Surrogate-model predictions

trigonal V$_6$C$_5$ (0001)/cubic HoTl (111) interface; ML-estimated r²SCAN+rVV10; work of separation W$_{sep}$ 3.52 J/m^2
tetragonal ZrSiS (001)/rhombohedral Y$_2$C (10$\bar{1}$4) interface; ML-estimated r²SCAN+rVV10; work of separation W$_{sep}$ 1.74 J/m^2
Pm-3m ThRh3(100) on P-3m1 PtTe2(0001); ML-estimated r²SCAN+rVV10; work of separation W$_{sep}$ 2.5 J/m^2
cubic Co (100)/hexagonal K$_3$Sb (0001) interface; ML-estimated r²SCAN+rVV10 (remark: this method failed a lab check: work of separation); work of separation W$_{sep}$ 0.53 J/m^2
tetragonal TiH$_2$ (112)/monoclinic TiO (20$\bar{1}$) interface; ML-estimated r²SCAN+rVV10; work of separation W$_{sep}$ 2.62 J/m^2
cubic LaRu$_2$ (100)/hexagonal YB$_2$ (11$\bar{2}$0) interface; ML-estimated r²SCAN+rVV10; work of separation W$_{sep}$ 3.5 J/m^2
orthorhombic CrB (010)/orthorhombic ZrGe (001) interface; ML-estimated r²SCAN+rVV10; work of separation W$_{sep}$ 3.44 J/m^2
hexagonal Zr (10$\bar{1}$0)/cubic Cu$_3$Au (100) interface; ML-estimated r²SCAN+rVV10; work of separation W$_{sep}$ 3.65 J/m^2
interface between Pb (111) and Ni$_2$Si (101); ML-estimated r²SCAN+rVV10 (remark: this method has passed no lab check, and failed one on pairs that react); work of separation W$_{sep}$ 1.8 J/m^2
hexagonal Ti$_2$GaC (0001)/rhombohedral Sr$_2$NI (10$\bar{1}$4) interface; ML-estimated r²SCAN+rVV10 (remark: this method failed a lab check: work of separation); work of separation W$_{sep}$ 1 J/m^2
cubic Ca$_3$SnO (110)/cubic LiI (110) interface; ML-estimated r²SCAN+rVV10; work of separation W$_{sep}$ 0.61 J/m^2
P63/mmc Ti2AlN(0001) on I-42m NiSi3P4(100); ML-estimated r²SCAN+rVV10 (remark: this method failed a lab check: work of separation); work of separation W$_{sep}$ 3.57 J/m^2
rhombohedral Sr$_2$NI (10$\bar{1}$1)/orthorhombic AlGaN$_2$ (010) [wurtzite (10-10)] interface; ML-estimated r²SCAN+rVV10; work of separation W$_{sep}$ 0.76 J/m^2
cubic Pt (110)/hexagonal RhTe (10$\bar{1}$1) interface; ML-estimated r²SCAN+rVV10; work of separation W$_{sep}$ 2.98 J/m^2
tetragonal YB$_4$ (100)/hexagonal NbAu$_2$ (10$\bar{1}$0) interface; ML-estimated r²SCAN+rVV10; work of separation W$_{sep}$ 3.36 J/m^2
P4/mmm CuAu(110) on P63/mmc Ti(10-11); ML-estimated r²SCAN+rVV10; work of separation W$_{sep}$ 4.02 J/m^2
orthorhombic ZrPtGe (101)/cubic YPd$_3$ (100) interface; ML-estimated r²SCAN+rVV10; work of separation W$_{sep}$ 3.3 J/m^2
cubic LaPd$_3$ (111)/rhombohedral Ni$_3$Se$_2$ (10$\bar{1}$1) interface; ML-estimated r²SCAN+rVV10; work of separation W$_{sep}$ 1.64 J/m^2
tetragonal V$_3$B$_2$ (100)/tetragonal TaO$_2$ (101) interface; ML-estimated r²SCAN+rVV10; work of separation W$_{sep}$ 3.5 J/m^2
Cm ScAl3N4(010) [wurtzite (11-20)] on 4H SiC(11-20); ML-estimated r²SCAN+rVV10; work of separation W$_{sep}$ 4.31 J/m^2
interface between Ta (110) and LaInO$_3$ (001); ML-estimated r²SCAN+rVV10 (remark: this method failed a lab check: a work of adhesion's change between two substrates); work of separation W$_{sep}$ 3.73 J/m^2
tetragonal TaP (103)/cubic Pd (100) interface; ML-estimated r²SCAN+rVV10; work of separation W$_{sep}$ 3.82 J/m^2
cubic FeNi$_3$ (100)/tetragonal AgLaOS (001) interface; ML-estimated r²SCAN+rVV10 (remark: this method failed a lab check: work of separation); work of separation W$_{sep}$ 2.21 J/m^2
cubic NaCl (110)/cubic Ge (110) interface; ML-estimated r²SCAN+rVV10; work of separation W$_{sep}$ 0.58 J/m^2